ML estimates for known or invented materials (not simulated directly)

| Formula | Symmetry | Case | Theory | Remark | Result |
|---|---|---|---|---|---|
| (011)-oriented Ga6Mg2Sn3 surface | Pmmn, orthorhombic | - | ML-r²SCAN | - | surface energy 0.58 J/m^2 |
| MoLu2O6 | P42mc, tetragonal | - | ML-r²SCAN | - | formation energy per atom -3.10 eV atom⁻¹ |
| cubic InP(110) covered by rhombohedral KLaS2(10-14) | - | - | ML-r2SCAN+rVV10 | this method failed a lab check | work of separation per unit area 0.59 J/m^2 |
| Al2Ag2OS3 | C2, monoclinic | nitrogen atom occupying an oxygen lattice site (N_O), in the growth limit that most favours this defect | ML-r2SCAN with HSE06 band edges | further charges may be stable | defect formation energy at mid-gap 1.86 eV |